Estimated by a model fitted to DFT

Within ML-predicted r2SCAN+rVV10, Pnma IrGe(001) on P-3m1 Ge2As2Te5(0001) (remark: this method failed a lab check: work of separation) is found to have an ideal work of separation of 0.93 J m-2.